Estimates, from a fitted model

Columns: ML-estimated lattice thermal conductivity [W m⁻¹ K⁻¹]; ML-estimated formation enthalpy per atom [eV/atom]
Ag0.7GaZn0.3Se2 | 1.29 -0.60
Sr2SeS | 7.7 -2.4
CaCd2Bi2 | 1.02 -0.39
orthorhombic Cr0.06Mn0.94P (Pnma) | 10.8 -0.53
Ba3Eu2Cd6Fe2As10 | 1.11 -0.73
CoSb6Pd | 2.43 -0.21
CePtIn3.19Zn0.81 | 2.28 -0.63
Ta0.81CoSn0.3Sb0.7 | 2.91 -0.26
Ibam Rb2GeP2 | 1.31 -0.49
P21/c K4Ti3S9 | 1.11 -1.5
SnSb2Se6 | 0.77 -0.28
Pt2SnTe5 | 2.82 -0.35
Bi2ZrI | 1.77 -0.57
Ca5In2Bi6 | 0.86 -0.69
Bi2TeRu | 1.40 -0.17
CdGa3 | 1.65 0.00
Ni2Co12P7 | 5.1 -0.55
C2/c K3BSb2 | 0.66 -0.35
ScSbSn | 3.72 -0.69
Mg5In2Sb6 | 1.59 -0.30